Estimates, from a fitted model

# ML-estimated lattice constant a [ångströms]; ML-estimated bulk modulus [GPa]
Zr₄Cu₂N (space group Fd3̄m, #227), 11.36, 149
H₁₂O₄BrIn (space group P4/nmm, #129), 8.69, 15.6
K₅CuP₂ (space group P6₃/mmc, #194), 5.355, 21.2
LuGe2 (space group P6/mmm), 4.240, 84
BaGa (space group I4₁/amd, #141), 5.377, 28.0
CaHo₂Se₄ (space group I4̄3d, #220), 10.22, 62
La3RuCl3 (space group I4132), 12.29, 43.3
Hg₁.₂₅Ti₀.₇₅Fe₂ (space group Fm3̄m, #225), 6.117, 121
SbAsSO (space group P4/nmm), 5.564, 28.1
CeCd₀.₆₃Mg₀.₀₇Sb₂ (space group P4/nmm, #129), 6.77, 63
Na₂BaSiS₄ (space group R3c, #161), 8.19, 34.2
Co0.28Cu0.72Ag3 (space group Pm-3m), 4.192, 110
Yb₅Ge₃SO₁₂ (space group P6₃/m, #176), 10.30, 136
BaY₂(CuO₃)₂ (space group I4/mmm, #139), 4.068, 115
CaCo₁₂B₆ (space group R3̄m, #166), 8.98, 211
TbO₂Cu₉ (space group P6₃/mmc, #194), 5.381, 129
MgC₂O₄ (anhydrous magnesium oxalate) (space group P4₁2₁2, #92), 7.00, 66
KMn4P3O12 (space group R3c), 9.01, 89
Ga0.1In0.9Sb (space group P63mc), 5.359, 47.6
CeSn0.95Ge0.05Au (space group P63mc), 4.704, 77
Dy₆RuBi₂ (space group P6̄2m, #189), 8.44, 64
CdAg2GeTe4 (space group I-42m), 6.295, 43.0
TiPt₁₃ (space group Fm3̄c, #226), 7.35, 271
CsMn₃O₄ (space group Pm3̄n, #223), 6.44, 79